Estimates, from a fitted model

# ML-estimated photoelectric work function [electronvolts]; ML-estimated volume per atom [Å^3]; ML-estimated polycrystalline shear modulus [GPa]; ML-estimated Debye temperature [kelvin]
GaBiH9C3I3 is 4.7 18.1 5.1 140
tin selenide SnSe3 [Pm-3m] is 5.1 26 16.1 180
yttrium germanide YGe2 is 4.1 21 32.5 280
calcium strontium oxide Ca3SrO is 2.9 32 15.9 270
silver bismuth sulfide Ag3BiS3 is 5.1 22 9.1 130
Cs3Fe4PSb3 is 2.3 29 16.2 180
magnesium nickel phosphide MgNi6P4 is 4.6 12.2 62 400
europium oxide Eu0.7O0.3 is 2.5 28 20.4 200